Note: every value here is a machine-learned estimate of the named method's result; none was calculated or measured. Some random noise has been added.

In the estimated r2SCAN description of Sn(100) on Co-ended FeSi-type CoSi(111) with 4.5 atoms/nm² of C between them (remark: not checked against measurements), the relaxed separation energy per unit area is about 1.2 J/m2.
[estimated HSE06] The binding energy (drop in energy from two distant neutral defects to one neutral pair) for P occupying one Si site with Na on the Si sublattice as its nearest neighbour in SiGe (F-43m) is 1.5 eV.
According to estimated HSE06, the binding energy for one Cl atom in place of a host O atom immediately neighbouring Cu occupying one Ti site in rutile TiO2 (remark: all defects neutral) equals 3.76 eV.
The total cluster binding energy that estimated HSE06 assigns to the vacancy-dopant cluster BeGeV in silicon (remark: all defects neutral) is 2.2 eV.
Our estimated HSE06 estimate of the pair binding energy for the Hf monovacancy next to the Mn-on-Hf substitution in Hf0.5Zr0.5O2 in hafnia's polar orthorhombic form, with Hf and Zr in alternate (001) planes (remark: all defects neutral) is about 1.4 eV.
The table lists the estimated HSE06 neutral-state binding energy for a single vanadium atom replacing Si adjacent to Ru on the Si sublattice in SiGe (F-43m) as 1.3 eV.
Here the relaxed interfacial work of separation for Au(001) on lithium metasilicate-type Li2SiO3(100) with 7.0 atoms/nm² of H between them (remark: not checked against measurements) is given by estimated r2SCAN as about 0.2 J/m².
For the defect-pair binding energy for an interstitial Ti atom adjacent to one F atom in place of a host O atom in ZrSiO4 (I41/amd) (remark: all defects neutral), the estimated HSE06 value is -0.9 eV.
For a system consisting of Cl at an interstitial site in the interfacial region of amorphous HfO1.22N0.52/SiGe(001) (remark: an idealized interface; a learned potential made the glass), the estimated r2SCAN interface segregation energy is about -0.87 eV.
The estimated r2SCAN data give the relaxed film-substrate work of separation for an overlayer of Cr(110) on TiB(210) (FeB structure) with Al impurities at 1.3e15 cm⁻² at the buried interface (remark: not checked against measurements) as 3.55 J/m2.
Evaluating the relaxed interfacial work of separation for a film of Ni(111) on HfSiO4(100) (zircon structure) with 2.6e14 atoms/cm² of H at the interface (remark: this method failed a lab check: a work of adhesion's change between two substrates) with estimated r2SCAN+rVV10 gives 0.94 J/m2.
If you need the attachment energy (one extra neutral interstitial joining a neutral cluster, positive if bound) for interstitial H held at a complex of one vacancy and two Mg on adjoining lattice sites in Si (Fd-3m), estimated HSE06 gives about 2.18 eV.
